Surrogate-model predictions

## monoclinic Ga$_{2}$O$_{3}$(100) covered by monoclinic NbAs$_{2}$(20$\bar{1}$)
ML-estimated r2SCAN+rVV10 results
remark: this method failed a lab check: work of separation
ideal work of separation: 0.4 J/m2

## cubic BeSe(110) covered by cubic In$_{2}$O$_{3}$(110)
ML-estimated r2SCAN+rVV10 results
ideal work of separation: 2.2 J/m2

## Fm-3m Cu(111) on P-3m1 BaMg2P2(10-11)
ML-estimated r2SCAN+rVV10 results
remark: this method failed a lab check: work of separation
ideal work of separation: 1.2 J/m2

## Im-3m Nb(110) on P-43m Cu3NbSe4(110)
ML-estimated r2SCAN+rVV10 results
remark: this method failed a lab check: work of separation
ideal work of separation: 1.9 J/m2

## orthorhombic Ca$_{2}$Si(001) covered by orthorhombic Rb$_{2}$PtS$_{2}$(001)
ML-estimated r2SCAN+rVV10 results
ideal work of separation: 0.5 J/m2

## Fd-3m SrPd2(111) on P-3m1 HfS2(0001)
ML-estimated r2SCAN+rVV10 results
remark: this method failed a lab check: work of separation
ideal work of separation: 1.3 J/m2

## body-centered tetragonal In(101) covered by B2 TbMg(100)
ML-estimated r2SCAN+rVV10 results
ideal work of separation: 2.3 J/m2

## RuAl(110)/Ga$_{2}$O$_{3}$(010) (β-gallia structure) interface
ML-estimated r2SCAN+rVV10 results
remark: this method failed a lab check: a work of adhesion's change between two substrates
ideal work of separation: 2.4 J/m2

## hexagonal Hf$_{5}$Si$_{3}$(10$\bar{1}$0) covered by orthorhombic YSi(010)
ML-estimated r2SCAN+rVV10 results
ideal work of separation: 2.5 J/m2

## CoAl(110)/CaWO$_{4}$(001) (scheelite structure) interface
ML-estimated r2SCAN+rVV10 results
remark: this method failed a lab check: a work of adhesion's change between two substrates
ideal work of separation: 0.6 J/m2

## TiO$_{2}$(100) [P4$_{2}$/mnm] covered by rhombohedral Ba$_{2}$PCl(10$\bar{1}$4)
ML-estimated r2SCAN+rVV10 results
ideal work of separation: 0.9 J/m2

## orthorhombic P(010) covered by tetragonal MnF$_{2}$(100)
ML-estimated r2SCAN+rVV10 results
ideal work of separation: 0.3 J/m2

## tetragonal CuGaSe$_{2}$(101) covered by rutile RuO$_{2}$(110)
ML-estimated r2SCAN+rVV10 results
remark: this method failed a lab check: work of separation
ideal work of separation: 1.2 J/m2

## ferroelectric orthorhombic HfO$_{2}$(110) covered by cubic BN(110)
ML-estimated r2SCAN+rVV10 results
ideal work of separation: 2.6 J/m2

## P63mc InN(0001)B on Fm-3m AgBr(111)
ML-estimated r2SCAN+rVV10 results
ideal work of separation: 1.2 J/m2

## TiAl(101)/Mo-ended MoB$_{2}$(0001) (rhombohedral MoB$_{2}$ structure) interface
ML-estimated r2SCAN+rVV10 results
remark: this method has passed no lab check, and failed one on pairs that react
ideal work of separation: 4.3 J/m2

## P63/mmc Hf(10-10) on I4/mmm SrGa4(112)
ML-estimated r2SCAN+rVV10 results
ideal work of separation: 2.6 J/m2

## Fm-3m PtIn2(111) on I4/mmm Mn2Au(001)
ML-estimated r2SCAN+rVV10 results
ideal work of separation: 2.2 J/m2

## fcc Rh(100) covered by ε-Cu$_{15}$Si$_{4}$(100)
ML-estimated r2SCAN+rVV10 results
ideal work of separation: 4.7 J/m2

## anti-Ruddlesden–Popper Ca$_{4}$Bi$_{2}$O(001) covered by cubic ZrN(100)
ML-estimated r2SCAN+rVV10 results
remark: this method failed a lab check: work of separation
ideal work of separation: 0.9 J/m2

## hexagonal GaS(0001) covered by tetragonal MgF$_{2}$(100)
ML-estimated r2SCAN+rVV10 results
ideal work of separation: 0.2 J/m2

## cubic Ca(111) covered by tetragonal TiAl(001)
ML-estimated r2SCAN+rVV10 results
ideal work of separation: 1.9 J/m2

## hexagonal Tb(0001) covered by hexagonal Nb$_{2}$AlC(0001)
ML-estimated r2SCAN+rVV10 results
ideal work of separation: 3.3 J/m2

## hexagonal Zn(0001) covered by tetragonal WB(001)
ML-estimated r2SCAN+rVV10 results
ideal work of separation: 2.4 J/m2